Machine-learning estimates, not calculations

Calculations on Ti2GaC(0001) (P63/mmc) on SiC(111)B (F-43m) with estimated r2SCAN+rVV10 (remark: this method failed a lab check: work of separation) yield a work of separation of 6.45 J m⁻².
Calculations on TaGe2(10-10) (P6222) on AlF3(01-12) (R-3c) with estimated r2SCAN+rVV10 (remark: this method failed a lab check: work of separation) yield a work of separation of 0.82 J m⁻².
With estimated r2SCAN+rVV10, we obtain for Fm-3m Li2S(110) on Pbam Bi2Al4O9(010) a work of separation of 0.44 J m⁻².
Calculations on Ta2Si(211) (I4/mcm) on RuB2(001) (Pmmn) with estimated r2SCAN+rVV10 yield a work of separation of 4.55 J m⁻².
With estimated r2SCAN+rVV10, we obtain for P212121 BeO2H2(001) on P63/mmc Li3As(10-11) a work of separation of 0.84 J m⁻².
With estimated r2SCAN+rVV10, we obtain for LaRh(111) (Cmcm) on Ag(110) (Fm-3m) a work of separation of 1.95 J m⁻².
With estimated r2SCAN+rVV10, we obtain for YPt3(100) (Pm-3m) on CaWO4(001) (I41/a) (remark: this method failed a lab check: work of separation) a work of separation of 1.07 J m⁻².
Calculations on PrMg2(111) (Fd-3m) on VRh3(111) (Pm-3m) with estimated r2SCAN+rVV10 yield a work of separation of 3.28 J m⁻².
With estimated r2SCAN+rVV10, we obtain for ZrTe(10-10) (P-6m2) on PdSi(101) (Pnma) a work of separation of 0.89 J m⁻².
With estimated r2SCAN+rVV10, we obtain for Fm-3m Cu(100) on P-3m1 Ni2In3(01-11) a work of separation of 2.27 J m⁻².
Calculations on C2/m BiSe2(10-1) on Pmn21 Cu2HgSiSe4(010) with estimated r2SCAN+rVV10 yield a work of separation of 0.47 J m⁻².
With estimated r2SCAN+rVV10, we obtain for Ta3B2(111) (P4/mbm) on AlWO4(20-1) (C2/m) (remark: this method failed a lab check: work of separation) a work of separation of 1.94 J m⁻².
With estimated r2SCAN+rVV10, we obtain for PtSn2(110) (Fm-3m) on NbN(100) (Fm-3m) a work of separation of 1.42 J m⁻².
With estimated r2SCAN+rVV10, we obtain for P63mc PbI2(0001) [4H polytype] on Cmcm CsCuO(110) a work of separation of 0.2 J m⁻².
Calculations on Fd-3m ZrMo2(111) on I4/mcm Co2B(110) with estimated r2SCAN+rVV10 yield a work of separation of 5.07 J m⁻².
With estimated r2SCAN+rVV10, we obtain for CuGaSe2(101) (I-42d) on ZnTe(110) (F-43m) a work of separation of 0.49 J m⁻².
With estimated r2SCAN+rVV10, we obtain for Ti2AlC(0001) (P63/mmc) on La4Ti3O12(01-12) (R-3) (remark: this method failed a lab check: work of separation) a work of separation of 2.07 J m⁻².
Calculations on Nb2GaC(0001) (P63/mmc) on Ni2In3(10-10) (P-3m1) with estimated r2SCAN+rVV10 yield a work of separation of 3.94 J m⁻².
Calculations on Mo(100) (Im-3m) on TaON(11-1) (P21/c) with estimated r2SCAN+rVV10 (remark: this method failed a lab check: work of separation) yield a work of separation of 3.05 J m⁻².
With estimated r2SCAN+rVV10, we obtain for Cmcm ScGe(001) on I4/mmm Sr2TiO4(110) (remark: this method failed a lab check: work of separation) a work of separation of 1.53 J m⁻².
With estimated r2SCAN+rVV10, we obtain for GdAlO3(100) (Pnma) on HfSe3(001) (P21/m) a work of separation of 0.72 J m⁻².
With estimated r2SCAN+rVV10, we obtain for Bi2Te2S(0001) (R-3m) on GdVO4(100) (I41/amd) a work of separation of 0.26 J m⁻².
With estimated r2SCAN+rVV10, we obtain for TaB2(10-11) (P6/mmm) on LuPd(111) (Pm-3m) a work of separation of 2.75 J m⁻².
Calculations on the CuPd(110)/N-terminated Ti3AlN(001) (antiperovskite type) interface with estimated r2SCAN+rVV10 (remark: this method has passed no lab check, and failed one on pairs that react) yield a work of separation of 3.25 J m⁻².
With estimated r2SCAN+rVV10, we obtain for TaSi2(10-11) (P6422) on RbDyS2(0001) (R-3m) (remark: this method failed a lab check: work of separation) a work of separation of 0.37 J m⁻².
Calculations on V(110) (Im-3m) on TiO(20-1) (C2/m) with estimated r2SCAN+rVV10 yield a work of separation of 3.17 J m⁻².
Calculations on Pnma SrRuO3(010) on I4/m Hf5Te4(110) with estimated r2SCAN+rVV10 yield a work of separation of 2.12 J m⁻².
Calculations on Fm-3m Ag(111) on Cmcm Zr3AlN(001) with estimated r2SCAN+rVV10 yield a work of separation of 2.34 J m⁻².
Calculations on ScGe(001) (Cmcm) on Cu2HgGeS4(110) (I-42m) with estimated r2SCAN+rVV10 (remark: this method failed a lab check: work of separation) yield a work of separation of 1.89 J m⁻².
With estimated r2SCAN+rVV10, we obtain for Mo2N(001) (I41/amd) on NbSe2(0001) (P63/mmc) a work of separation of 1.98 J m⁻².
With estimated r2SCAN+rVV10, we obtain for AlSb(110) (F-43m) on Zn2V2O7(110) (C2/m) a work of separation of 1.01 J m⁻².
Calculations on TbTe(100) (Fm-3m) on TbHg(100) (Pm-3m) with estimated r2SCAN+rVV10 yield a work of separation of 1.54 J m⁻².